Crystal; Method; Shortest distance across [Å]
MgS(100) (Fm-3m) on a Ba3In2O6(001) (I4/mmm) substrate; ML-r2SCAN+rVV10; 2.06
SiC(110) (F-43m) on a GaAs(110) (F-43m) substrate; ML-r2SCAN+rVV10; 1.97
Ag2F(01-11) (P-3m1) on a Si(100) (Fd-3m) substrate; ML-r2SCAN+rVV10; 1.70
Fm-3m VN(100) on I-4 Ni3P(110); ML-r2SCAN+rVV10; 1.88
YH2(110) (Fm-3m) on a Sb2S3(100) (Pnma) substrate; ML-r2SCAN+rVV10; 2.62
SrZrO3(110) (Pm-3m) on a BeSiN2(010) (Pna21) substrate; ML-r2SCAN+rVV10; 1.61
K2HgO2(001) (I4/mmm) on a La2Hf2O7(110) (Fd-3m) substrate; ML-r2SCAN+rVV10; 2.18
ScPd3(100) (Pm-3m) on a MoTe2(0001) (P63/mmc) substrate; ML-r2SCAN+rVV10; 2.65
AlGa3N4(010) (Cm) [wurtzite (11-20)] on a BaSrTi2O6(110) (I4mm) [perovskite (100)] substrate; ML-r2SCAN+rVV10; 1.86
CuNbO3(110) (C2/m) on an AlSb(110) (F-43m) substrate, coincidence cell 2; ML-r2SCAN+rVV10; 1.78
Ga2O3(0001) (R-3c) on a Ga2O3(100) (C2/m) substrate; ML-r2SCAN+rVV10; 1.99
Ca(100) (Fm-3m) on a Sr3Sn2O7(100) (Cmcm) substrate, coincidence cell 2; ML-r2SCAN+rVV10; 2.21